Machine-learning estimates for real and hypothetical materials.

[ML-HSE06] TiBaGdLaO₆ (P2₁): electronic permittivity = 4.5
[ML-r2SCAN] Be₃Fe₂Sb (P-3m1): estimated band gap = 0.0 eV
[ML-PBEsol] Cu₂ScHf₂Si₂S (R-3m): phonon-limited resistivity at 300 K = 28 μΩ cm
[ML-r2SCAN+rVV10] N₁₂H₄Br₄O₂ (P2₁/c): hole mass = 5 m_e